Machine-learning estimates, not calculations

ML-estimated r²SCAN+rVV10 gives R-3c Al6Ge5(10-11) on Pnma LaInO3(110) a work of separation of 1.82 J/m². ML-estimated r²SCAN+rVV10 predicts that a Zr5Ge3(10-10)/InPO4(001) stack (remark: this method failed a lab check: work of separation) has a work of separation of 3.15 J/m². ML-estimated r²SCAN+rVV10 predicts that a VNi3(001)/Mo5Si3(100) stack has a work of separation of 5.08 J/m². ML-estimated r²SCAN+rVV10 gives a TiSi(001)/GdVO4(100) stack (remark: this method failed a lab check: work of separation) a work of separation of 1.41 J/m². ML-estimated r²SCAN+rVV10 predicts that an Au(111)/YCuO2(10-10) stack (remark: this method failed a lab check: work of separation) has a work of separation of 1.03 J/m². ML-estimated r²SCAN+rVV10 predicts that a HfIr3(110)/NdS2(100) stack (remark: this method failed a lab check: work of separation) has a work of separation of 2.51 J/m². ML-estimated r²SCAN+rVV10 gives the SrMoO4(001) (scheelite structure)/Os(0001) interface (remark: this method failed a lab check: a work of adhesion's change between two substrates) a work of separation of 0.95 J/m². ML-estimated r²SCAN+rVV10 gives a ThN(100)/YPtSb(110) stack (remark: this method failed a lab check: work of separation) a work of separation of 1.79 J/m².